Estimates, from a fitted model

# ML-estimated total thermal conductivity [W/(cm K)]; ML-estimated Debye temperature Θ_D [K]; ML-estimated bulk modulus [GPa]; ML-estimated Young's modulus [GPa]; ML-estimated energy of formation [eV/atom]
monoclinic Ca4GdLa2.76Y0.24O10 (space group Cm, #8) is 0.0138, 428, 115, 147, -3.55
Sc0.1Yb1.9Si2O7 is 0.0449, 490, 150, 188, -3.49
Yb3Ga0.1Al4.9O12 is 0.063, 610, 188, 268, -3.59
SrFPbRhS3 is 0.0100, 230, 50, 68, -1.45
Rb5Ta2S4Cl9 is 0.0056, 156, 15.4, 20.2, -1.72
In0.9244Tl0.0486Te is 0.0067, 159, 29.5, 39.0, -0.38
tetragonal Na0.012Cu0.68Ag0.288InTe2 (space group I-42d, #122) is 0.0161, 181, 39.8, 46.2, -0.32
RbCrSe2 is 0.0182, 246, 49.5, 70, -1.01
Cd2Mo3 is 0.285, 318, 141, 175, 0.15
ZnGaMo12O35 is 0.0282, 367, 57, 77, -1.95
Ba(InTe2)2 is 0.0075, 152, 21.6, 33.8, -0.89
Ca3AlN3 is 0.0371, 526, 100, 132, -1.20
Te0.83S0.17 is 0.0129, 151, 18.9, 37.6, -0.01
In0.8Ga0.2N is 0.297, 420, 139, 164, -0.20
Sc11Ta3O24 is 0.0241, 569, 175, 234, -3.70
NaBi3O5 is 0.0137, 219, 38.8, 57, -1.35
AgSe2P is 0.0076, 179, 38.3, 37.6, -0.14
Ca3.1Hf0.9Bi3 is 0.0105, 183, 40.5, 55, -0.85
TbSbS2O is 0.0194, 252, 66, 81, -1.84
Tl9BiS6 is 0.00419, 117, 24.1, 26.7, -0.35
Hg0.8Mg0.2S is 0.0095, 175, 57, 43.0, -0.50
TiO1.98Se0.02 is 0.066, 736, 203, 254, -3.24
Co7Sn3 is 0.150, 327, 160, 162, -0.02
GaNa9O6 is 0.0346, 439, 54, 68, -1.67